ML estimates (not calculations):

| formula | space group | system | functional | result |
|---|---|---|---|---|
| monolayer PdS2 on Ga(010) | - | - | ML-r2SCAN+rVV10 | rigid work of separation 1.29 J m-2 |
| Sr3AlO4F | I4/mcm, no. 140 | (101) facet | ML-r2SCAN meta-GGA | IP 5.03 eV |
| Y2IrNi3Ge4 | P-4m2, no. 115 | - | ML-r2SCAN meta-GGA | formation energy per atom -0.74 eV atom⁻¹ |
| GaSb(001)/MgB2 interface | - | - | ML-r2SCAN meta-GGA | interface energy 0.83 J m-2 |